formula; symmetry; theory; reflectivity at 450 nm [%]
Y2PdGaGe; P21/m, monoclinic; ML-r2SCAN+rVV10; 41.3
GaNbAl11; C2/m, monoclinic; ML-r2SCAN meta-GGA; 73.9